Surrogate-model predictions

{"formula": "SiC", "sg": "F-43m", "case": "In_i(+1), 3C", "xc": "surrogate r2SCAN", "rate-limiting migration barrier [eV]": 2.43}
{"formula": "cubic Y2O3", "case": "Ge on Y's site next to Ta on Y's site", "xc": "ML-predicted HSE06", "pair binding energy at total charge -3 [eV]": 0.98}
{"formula": "cubic BN", "case": "Ag_B-Al_B pair", "xc": "ML-predicted HSE06", "binding energy (positive if they attract) (between neutral defects) [eV]": 0.35}
{"formula": "Hf0.5Zr0.5O2 in hafnia's polar orthorhombic form, with Hf and Zr in alternate (001) planes", "case": "single C interstitial immediately neighbouring one Cr atom in an interstitial position", "xc": "ML-HSE06", "pair binding energy (C_i(+4) + Cr_i(+1) → C_i–Cr_i(+5)) [eV]": -0.27}
{"formula": "GaAs", "sg": "F-43m", "case": "Li migration by the vacancy mechanism, zinc-blende, on Ga's site, paired with a vacancy of Ga, charge -5", "xc": "ML-r2SCAN", "migration enthalpy [eV]": 1.8}
{"formula": "polar orthorhombic HfO2", "case": "Ba on Hf's site next to Nb on Hf's site", "xc": "ML-estimated HSE06", "remark": "shallow levels aren't counted", "thermodynamic charge transition level (-1/-2) from the valence band [eV]": 4.23}
{"formula": "α-Al2O3", "case": "Fe_i-H_i pair", "xc": "estimated HSE06", "energy lowering upon pairing, Fe_i(+3) + H_i(+1) → Fe_i–H_i(+4) [eV]": -1}
{"formula": "hafnon, HfSiO4", "case": "Be atom occupying a Si site next to F on the O site", "xc": "estimated HSE06", "association energy for Be_Si(-2) + F_O(-1) → Be_Si–F_O(-3) [eV]": -0.8}